{"compound": "PdGaRh6", "space_group": "Fmmm", "method": "ML-r2SCAN meta-GGA", "cohesive energy with spin-orbit coupling [eV/atom]": 4.9}
{"compound": "Ga2S3 (gallium(III) sulfide)", "space_group": "Cc, monoclinic", "system": "point defect Cr(Ga)", "method": "ML-r2SCAN with HSE06 band edges", "remark": "further charges may be stable", "transition level below conduction band (0/-1) [eV]": 1.4}